Estimates for ideal, clean interfaces

crystal	functional	work of separation per unit area [J/m²]
CoGa(110) on top of titanium(10-11)	ML-estimated r²SCAN+rVV10	4.13